A fitted model's guesses for possibly hypothetical materials (not simulated directly):

Bi4In4K3 in Immm
functional: ML-DFT-PBEsol
electron-phonon resistivity at 300 K: 79 μΩ·cm

ScP4 in P4/mbm
functional: ML-DFT-r2SCAN
electron-phonon resistivity at 300 K: 58 μΩ·cm